Q: What does an ML model of a learned potential give for amorphous Mg52Ta30Si18 oxide?
A: The mass density ρm is 4.86 g/cm3.